# Approximate values from a learned model for real and hypothetical materials

ZrO(NO3)2 (P-1), temperature: 300 / ML-r²SCAN+rVV10 / isotropic average of the lattice thermal conductivity tensor at 300 K without isotopic disorder (phonon Boltzmann equation, r2SCAN meta-GGA) 1.02 W/mK
Ba2InTaO6 (P21/c), temperature: 300 / ML-DFT-r2SCAN / isotropic average of the lattice thermal conductivity tensor at 300 K without isotopic disorder (phonon Boltzmann equation, r2SCAN meta-GGA) 3.3 W/mK
cesium silver indium selenide (CsAgIn2Se4) (C2/c) / ML-DFT-r2SCAN / isotropic average of the lattice thermal conductivity tensor at 300 K without isotopic disorder (phonon Boltzmann equation, r2SCAN meta-GGA) 0.35 W/mK
calcium lead sulfide (CaPb3S4) (Pm-3m), at a temperature of 300 K / ML-r²SCAN+rVV10 / κ_L (isotopically pure) 2.16 W/mK